Output of a DFT surrogate for materials that may not exist (not calculations).

Within ML-r2SCAN+rVV10, I4/mmm ZrAl3(001) on Fm-3m TaC(100) (remark: this method failed a lab check) is found to have a work of interfacial separation of 2.37 J/m^2.

Pa-3 MgSe2(100) on I4/mmm Ba2ZrS4(001) was studied in ML-r2SCAN+rVV10 (remark: this method failed a lab check), where its work of interfacial separation equals 0.51 J/m^2.

Within ML-r2SCAN+rVV10, ZnF2(100) covered by LuVO4(110) (remark: this method failed a lab check) is found to have a work of interfacial separation of 1.58 J/m^2.

TaN(10-10) [P-62m] covered by LuMg(100), lattice match 2 was studied in ML-r2SCAN+rVV10 (remark: this method failed a lab check), where its work of interfacial separation equals 4.06 J/m^2.

SrHBr(001) covered by P2O5(100) was studied in ML-r2SCAN+rVV10 (remark: this method failed a lab check), where its work of interfacial separation equals 0.13 J/m^2.

Within ML-r2SCAN+rVV10, CdCN2(01-12) covered by K2SiF6(110) (remark: this method failed a lab check) is found to have a work of interfacial separation of 0.35 J/m^2.

NdN(100) covered by Ta2GaC(0001) was studied in ML-r2SCAN+rVV10 (remark: this method failed a lab check), where its work of interfacial separation equals 2.53 J/m^2.

MoN(11-20) covered by ThTe(110) was studied in ML-r2SCAN+rVV10 (remark: this method failed a lab check), where its work of interfacial separation equals 2.92 J/m^2.

P4/mmm TiAl(110) on Cmcm YGe3(001) was studied in ML-r2SCAN+rVV10 (remark: this method failed a lab check), where its work of interfacial separation equals 2.44 J/m^2.

TiRu(111) covered by Hf2Ge(112) was studied in ML-r2SCAN+rVV10 (remark: this method failed a lab check), where its work of interfacial separation equals 4.94 J/m^2.

Within ML-r2SCAN+rVV10, CaCO3(10-14) covered by Ni(100) (remark: this method failed a lab check) is found to have a work of interfacial separation of 0.88 J/m^2.

Within ML-r2SCAN+rVV10, CaMg2N2(0001) covered by Au(100) (remark: this method failed a lab check) is found to have a work of interfacial separation of 1.36 J/m^2.

Within ML-r2SCAN+rVV10, P-31m BaSb2O6(10-11) on P63/mmc InGaO3(10-12) (remark: this method failed a lab check) is found to have a work of interfacial separation of 1.60 J/m^2.

Tl(0001) covered by La2Zr2O7(110) was studied in ML-r2SCAN+rVV10 (remark: this method failed a lab check), where its work of interfacial separation equals 0.49 J/m^2.

Within ML-r2SCAN+rVV10, tetragonal HfO2(001) covered by TaRu(101) (remark: this method failed a lab check) is found to have a work of interfacial separation of 2.50 J/m^2.

Within ML-r2SCAN+rVV10, hexagonal CuAlO2(10-10) covered by CuAlSe2(110) (remark: this method failed a lab check) is found to have a work of interfacial separation of 0.69 J/m^2.